Q: What does ML-r²SCAN give for intermetallic Ag2Ga2Y (#12)?
A: The max. plasma freq. is 5.40 eV.

Task: estimate the ML-r²SCAN result for Mg5Si12Pt3 (#12).
Answer: max. plasma freq. 3.52 eV

Q: What does ML-r²SCAN give for Sr2Rh3PtGe4 (P-4m2)?
A: The max. plasma freq. is 4.63 eV.

Q: What does ML-r²SCAN give for intermetallic MgPd2Au (#59)?
A: The max. plasma freq. is 6.12 eV.

Task: estimate the ML-r²SCAN result for the barium cobalt boride Ba5Co2B6 (#187).
Answer: max. plasma freq. 2.14 eV

Q: What does ML-r²SCAN give for the titanium ruthenium phosphide Ti2RuP (#11)?
A: The max. plasma freq. is 3.60 eV.

Q: What does ML-r²SCAN give for the lanthanum chromium rhodium phosphide LaCrRhP2 (#2)?
A: The max. plasma freq. is 2.15 eV.

Task: estimate the ML-r²SCAN result for Fe3Al (P2/m).
Answer: max. plasma freq. 5.83 eV

Task: estimate the ML-r²SCAN result for intermetallic Ba6RhPd3 (#1).
Answer: max. plasma freq. 1.92 eV

Task: estimate the ML-r²SCAN result for ordered Hf0.75Zr0.25As (#156).
Answer: max. plasma freq. 3.18 eV

Q: What does ML-r²SCAN give for La2Y4Ge6Pd9 (#6)?
A: The max. plasma freq. is 3.42 eV.

Q: What does ML-r²SCAN give for intermetallic La4V2Pt11Au3 (#1)?
A: The max. plasma freq. is 2.38 eV.